Estimates for ideal, clean interfaces

trigonal ZrTe2 (0001) grown on monoclinic MoTe2 (001) by ML-estimated r²SCAN+rVV10 -> work per unit area to separate the interface into two free surfaces 0.3 J m-2
tetragonal FePt (001) grown on hexagonal Sc2O2S (0001) by ML-estimated r²SCAN+rVV10 (remark: this method failed a lab check: work of separation) -> work per unit area to separate the interface into two free surfaces 1.65 J m-2
D0a Cu3Al (100) grown on hexagonal ZrNi3 (0001) by ML-estimated r²SCAN+rVV10 -> work per unit area to separate the interface into two free surfaces 4.05 J m-2
P63/mmc Zr(10-10) on P4/mcc TaTe4(100) by ML-estimated r²SCAN+rVV10 -> work per unit area to separate the interface into two free surfaces 2.32 J m-2
cubic MgPd (111) grown on orthorhombic Ir2Si (100) by ML-estimated r²SCAN+rVV10 -> work per unit area to separate the interface into two free surfaces 3.27 J m-2
Fd-3m YNi2(111) on P6/mmm LaCu2(0001) by ML-estimated r²SCAN+rVV10 -> work per unit area to separate the interface into two free surfaces 2.94 J m-2
cubic ZrC (100) grown on cubic BP (110) by ML-estimated r²SCAN+rVV10 (remark: this method failed a lab check: work of separation) -> work per unit area to separate the interface into two free surfaces 1.63 J m-2
orthorhombic MoGe2 (001) grown on β-TeO3 (11-20) by ML-estimated r²SCAN+rVV10 (remark: this method failed a lab check: work of separation) -> work per unit area to separate the interface into two free surfaces 3.64 J m-2
monoclinic NbTe2 (20-1) grown on orthorhombic TiSi (210) by ML-estimated r²SCAN+rVV10 -> work per unit area to separate the interface into two free surfaces 0.79 J m-2
antifluorite Ir2P (110) grown on cubic NdSe (100) by ML-estimated r²SCAN+rVV10 -> work per unit area to separate the interface into two free surfaces 2.37 J m-2
trigonal Ta2C (0001) grown on monoclinic InTaO4 (010) by ML-estimated r²SCAN+rVV10 (remark: this method failed a lab check: work of separation) -> work per unit area to separate the interface into two free surfaces 2.89 J m-2
R-3m PtCoO2(11-20) on I41/amd YPO4(110) by ML-estimated r²SCAN+rVV10 (remark: this method failed a lab check: work of separation) -> work per unit area to separate the interface into two free surfaces 1.02 J m-2